This document contains no calculations or measurements, only machine-learned estimates of what each named method would give. Some random noise has been added.

For the segregation energy (minimum dopant energy over interface sites minus its energy within the semiconductor) for Zr at an interstitial site at the boundary between Si(001) and a film of BaGe (remark: an idealized interface), the estimated r²SCAN value is about -1.0 eV.
The dopant segregation energy (best interface site relative to the semiconductor interior, negative if the interface is preferred) obtained with estimated r²SCAN for an interstitial Sc atom at the buried interface of Au-covered Si(111) (remark: an idealized interface) is -3.28 eV.
With estimated HSE, the E_bind for neutral pair from neutral constituents (positive = bound) for vanadium on Si's site next to interstitial N in zinc-blende SiGe (F-43m, an ordered alloy) is about 2.59 eV.
For an interface between Ta<sub>3</sub>Au (relaxed from COD 1510309) and Si(110) containing an interstitial Ta atom (remark: an idealized interface), we find the estimated r²SCAN interface segregation energy (referenced to the dopant inside the semiconductor, negative if the best interface site attracts it) to be -3.7 eV.
Note on Ba on Ge's site next to Li on Ge's site in diamond-cubic Ge (Fd-3m): binding energy (positive if they attract) (between neutral defects) with estimated HSE is 2.58 eV.
For the Ba(110)/VC(110) (rock salt type) interface with 1.83 ML of Cl (remark: not checked against measurements), the estimated r²SCAN relaxed interfacial work of separation is 1.4 J/m2.
With the estimated r²SCAN functional, the dopant segregation energy (positive if the dopant prefers the semiconductor interior to every interface site) for an interface between Zr (hcp) and Ge(111) containing one Te atom in place of a host Ge atom (remark: an idealized interface) works out to about -2.7 eV.
Here the work of separation after relaxation for CoAl(110) deposited over C at 1/3 monolayer coverage on MgO(001) (rock salt type) (remark: not checked against measurements) is given by estimated r²SCAN as about 0.5 J/m2.
